Machine-learning estimates, not calculations

{"formula": "hexagonal LiPd(10-10)/tetragonal SnO2(100) interface", "xc": "surrogate r2SCAN+rVV10", "remark": "this method failed a lab check: work of separation", "ideal work of separation [J/m²]": 1.8}